Approximate values: calculated results with some random noise added.

Turning to F-43m AlP(110) on Pbcn CaNb2O6(010), the approximate r²SCAN+rVV10 with HSE06 band edges VBO (AlP relative to CaNb₂O₆) amounts to about 2.9 eV.
For the sulfur-nitrogen pair (S_O–N_O) in α-quartz SiO₂, we find the approximate r2SCAN pairing energy (energy released on pairing) for N_O⁰ + S_O⁰ ⇌ (N_O–S_O)⁰ to be 0.81 eV.
The approximate r2SCAN functional places the ΔE_seg (In₀.₂₅Ga₀.₇₅N bulk → interface) for the In₀.₂₅Ga₀.₇₅N/GaN(0001) heterostructure with an interfacial N atom replaced by Bi (2.85 × 10¹⁴ atoms per square centimeter) at -0.08 eV.
Density functional theory with approximate HSE06 with spin–orbit coupling puts the VBO (In₀.₆₈₇₅Ga₀.₃₁₂₅As relative to InAs) for the InGaAs (In content 68.75%)/InAs interface grown on GaP₀.₀₆₂₅Sb₀.₉₃₇₅(001) at about -0.10 eV.
In approximate HSE06, the pairing energy (energy released on pairing) for E_F = E_v + E_g/2 associated with the tin-silicon pair (Sn_Zn–Si_Zn) in wurtzite ZnO (remark: Si_Zn–Sn_Zn(+4) may not be converged) is -1.24 eV.
Approximate r²SCAN (VASP, relaxed, spin orbit: False) | the In-for-Si substitution in layer 2 of a-Zr₀.₅₀Si₀.₅₀/Si interface sample 3 (site 4, NN: 1 Zr + 4 Si) | ΔΦ_Bn | 0.2 eV
Density functional theory with approximate HSE06 with spin–orbit coupling puts the VBO (Ge relative to Si₀.₄₃₇₅Ge₀.₅₆₂₅) for the Ge/SiGe (Ge content 56.25%) interface grown on Si₀.₂₅Ge₀.₇₅(110) at about 0.3 eV.
Method: approximate r2SCAN; property: ideal work of separation with unrelaxed surfaces; structure: the Co₃Zr/a-HfO₂ interface (remark: a learned potential made the glass); value: about 3.3 J m⁻².
If approximate r2SCAN is used for Be on In's site next to O on P's site in zinc-blende InP (F-43m), the resulting trap level E_t − E_v (0/2+) is about -0.2 eV.
